* amorphous Sb78Ti17La5 oxynitride with 21% N: ML-r²SCAN (remark: a learned potential made the glass) predicted band gap including tail states 2.11 eV
* Be1 Cd1 Mg4 S6 (Fdd2): ML-r²SCAN bulk modulus B 63 GPa
* In3VO4 (P63): ML-r²SCAN bulk modulus B 17.9 GPa
* amorphous H21Si22N46B11 at 2.212 g/cm³: ML-r²SCAN (remark: a learned potential made the glass) static dielectric constant ε0 5.63
* amorphous Al76La17Cr7 oxide: ML-r²SCAN (remark: a learned potential made the glass) static dielectric constant ε0 12.0
* hexagonal ScTe(10-11) on top of cubic FeCo(110): ML-r2SCAN+rVV10 (remark: this method failed a lab check) ideal work of separation 2.40 J/m^2
* Sc(0001) coating on CaO(001): ML-r2SCAN+rVV10 with HSE06 band edges electron barrier height 0.95 eV
* Au4 Fe3 Ru3 (P63/mcm): ML-r²SCAN bulk modulus B 180 GPa
* Mn1 O6 Pd1 Se1 (P-31c): ML-r2SCAN+U ΔHf -0.99 eV/atom
* Sb2AsS2 (2L): ML-r2SCAN+rVV10 (remark: this method failed a lab check) W_sep 0.388 J/m^2
* Mo(110) coating on KMgF3(110): ML-r2SCAN+rVV10 with HSE06 band edges electron barrier height 3.10 eV
* Ba5 Ce2 S15 Sr2 U2 (R-3), neutral cerium monovacancy, cerium-rich environment: ML-r2SCAN+rVV10 defect formation energy 6.13 eV
* melt-quenched amorphous Y0.41Al0.37Si0.22Ox: an ML model of a learned potential density 3.83 g cm⁻³
* melt-quenched amorphous Y0.59Zr0.22Al0.19Ox: ML-r²SCAN (remark: a learned potential made the glass) static dielectric constant ε0 18.1
* H4 Ni5 (R-3m): ML-r²SCAN bulk modulus B 206 GPa
* Ir1 Ta1 Zn1 (Cmmm): ML-r²SCAN predicted electronic band gap 0.00 eV